Surrogate-model predictions

## diamond cubic Si (space group Fd-3m), iron interstitial next to an iron interstitial
estimated HSE06 results
complex binding energy with E_F at the conduction band's bottom: 0.35 eV

## alpha-quartz SiO2 (space group P3221), Nb_Si substitution beside N substituting for O
ML-predicted HSE06 results
remark: shallow levels aren't counted
0/-1 level, VBM-referenced: 6.44 eV

## garnet Y3Al5O12, Pd interstitial in the 0 charge state
estimated r2SCAN results
migration barrier: 0.58 eV

## monoclinic HfO2 (space group P21/c), nearest-neighbor pair of Y substituting for Hf and substitutional In on the Hf sublattice
ML-HSE06 results
binding energy with the Fermi level at the host's own trapped hole's level: 0.85 eV

## La2O3 (space group P-3m1), interstitially diffusing S in charge state 0, hexagonal
ML-HSE06 results
migration enthalpy: 0.97 eV

## ZrSiO4, vacancy-assisted S on O sites (with V_O), q = 0, zircon-type
estimated r2SCAN results
kinetic barrier to long-range diffusion: 4.02 eV

## crystalline InGaZnO4, with Ga and Zn ordered in rows, La on Zn's site next to interstitial F
ML-predicted HSE06 results
binding energy of the neutral pair: 3.04 eV

## β-Ga2O3, Ta_Ga-Li_i complex
ML-HSE06 results
association energy for Ta_Ga(+1) + Li_i(+1) → Ta_Ga–Li_i(+2): -0.35 eV